Approximate values: calculated results with some random noise added.

The approximate r2SCAN meta-GGA top of the highest hop in which the guest moves for Sr migration by the vacancy mechanism in HfO2 (Pca21, polar orthorhombic, on Hf's site, paired with a vacancy of Hf, charge -6) is about 2.89 eV.
If you need the top of the highest hop in which the guest moves for N migration by the vacancy mechanism in HfO2 (Pca21, polar orthorhombic, on O's site, paired with a vacancy of O, charge -1) (remark: The program warned of excitonic_instability at the lowest form or on the highest hop, so an electronic state may not be the lowest; At the highest saddle the closed shell isn't the lowest electronic state; If the spin changes on the way, to 2 unpaired electrons, the barrier in HSE06 could be as low as 3.03 eV), approximate r2SCAN meta-GGA gives 3.61 eV.
This section concerns diffusion of the Ga_La-Vac_La complex in hexagonal La2O3 (3- charge state), whose top of the highest hop in which the guest moves in approximate r2SCAN meta-GGA is 1.47 eV.
The approximate HSE06 hybrid DFT value of the top of the highest hop in which the guest moves for diffusion of the Be_Al-Vac_Al complex in zinc blende AlAs (4- charge state) (remark: The guest and the vacancy have formal charges of one sign, so they may repel, and be kept together only by the definition) is 1.7 eV.
The approximate HSE06 hybrid DFT result for the top of the highest hop in which the guest moves of S migration by the vacancy mechanism in C (Fd-3m, diamond-cubic, on C's site, paired with a vacancy of C, charge 0) (remark: The program warned of excitonic_instability at the lowest form or on the highest hop, so an electronic state may not be the lowest) is 8.42 eV.
For reference, the approximate r2SCAN meta-GGA top of the highest hop in which the guest moves for diffusion of the S_N-Vac_N complex in orthorhombic Si2N2O (2+ charge state) (remark: At the highest saddle the closed shell isn't the lowest electronic state) is about 3.9 eV.
Entry for In migration by the vacancy mechanism in SnO2 (P42/mnm, rutile, on Sn's site, paired with a vacancy of Sn, charge -5) (remark: r2SCAN's barrier changed by -0.46 eV from the smaller supercell to the larger, so it may not be converged in the cell's size; The guest and the vacancy have formal charges of one sign, so they may repel, and be kept together only by the definition): approximate r2SCAN meta-GGA top of the highest hop in which the guest moves = about 1.98 eV.
As for diffusion of the Ni_Ta-Vac_Ta complex in rock salt TaC, the top of the highest hop in which the guest moves with approximate r2SCAN meta-GGA comes out at about 0.49 eV.
Going by approximate r2SCAN meta-GGA, the top of the highest hop in which the guest moves for diffusion of the Ru_Ta-Vac_Ta complex in rock salt TaC (remark: The lowest form has the vacancy as far from the guest as the definition allows, so they may repel, and be kept together only by the definition) should be 3.19 eV.
With approximate r2SCAN meta-GGA, the top of the highest hop in which the guest moves for diffusion of the Ni_Ag-Vac_Ag complex in fcc Ag is 1.2 eV.
Note that the approximate r2SCAN meta-GGA top of the highest hop in which the guest moves for Sb migration by the vacancy mechanism in AlAs (F-43m, zinc-blende, on As's site, paired with a vacancy of As, charge -1) is about 2.71 eV.
Approximate r2SCAN meta-GGA predicts the top of the highest hop in which the guest moves for diffusion of the Cr_Ta-Vac_Ta complex in rock salt TaC (remark: The lowest form has the vacancy as far from the guest as the definition allows, so they may repel, and be kept together only by the definition) to be about 3.5 eV.
Evaluating the top of the highest hop in which the guest moves for Mo migration by the vacancy mechanism in Co (P63/mmc, hcp, on Co's site, paired with a vacancy of Co) with approximate r2SCAN meta-GGA gives 0.4 eV.
We report the approximate r2SCAN meta-GGA top of the highest hop in which the guest moves for Hf migration by the vacancy mechanism in AlAs (F-43m, zinc-blende, on Al's site, paired with a vacancy of Al, charge -2) as 0.1 eV.
The approximate r2SCAN meta-GGA top of the highest hop in which the guest moves for diffusion of the Mn_Mo-Vac_Mo complex in bcc Mo is 0.78 eV.
In the approximate r2SCAN meta-GGA description of diffusion of the Ta_Ge-Vac_Ge complex in rutile GeO2 (3- charge state), the top of the highest hop in which the guest moves is 3.7 eV.
In approximate HSE06 hybrid DFT, the top of the highest hop in which the guest moves associated with diffusion of the Al_Zn-Vac_Zn complex in wurtzite ZnO (1- charge state) is about 1.42 eV.
In this work, the top of the highest hop in which the guest moves for diffusion of the Zn_Ga-Vac_Ga complex in zinc blende GaP (4- charge state) (remark: The guest and the vacancy have formal charges of one sign, so they may repel, and be kept together only by the definition) at the approximate HSE06 hybrid DFT level is about 1.6 eV.
